Machine-learning estimates, not calculations

compound & theory & remark & result \\
\hline
film of fcc Ni(110) on CsCl-type PrHg(100) & estimated r²SCAN+rVV10 & - & ideal work of separation (W_sep) 3.72 J/m² \\
film of monoclinic TiO(001) on cubic CuI(110) & estimated r²SCAN+rVV10 & this method failed a lab check: work of separation & ideal work of separation (W_sep) 1.11 J/m² \\
film of β-Ta2N(0001) on monoclinic NbAs2(001) & estimated r²SCAN+rVV10 & - & ideal work of separation (W_sep) 4.38 J/m² \\
NiAl(110)/MoO2(−101) & estimated r²SCAN+rVV10 & this method has passed no lab check, and failed one on pairs that react & separation work 1.79 J/m² \\
film of tetragonal CoSn2(100) on rhombohedral Ca2Pt3O8(0001) & estimated r²SCAN+rVV10 & this method failed a lab check: work of separation & ideal work of separation (W_sep) 1.08 J/m² \\
film of fcc Ag(111) on orthorhombic Ta5B6(010) & estimated r²SCAN+rVV10 & - & ideal work of separation (W_sep) 2.86 J/m² \\
Ni(001) on B-ended AlB2(0001) (aluminium diboride structure) & estimated r²SCAN+rVV10 & this method has passed no lab check, and failed one on pairs that react & separation work 4.36 J/m² \\
P-4m2 InGaP2(112) [zincblende (110)] on R-3m KTbS2(10-14) & estimated r²SCAN+rVV10 & - & ideal work of separation (W_sep) 0.54 J/m² \\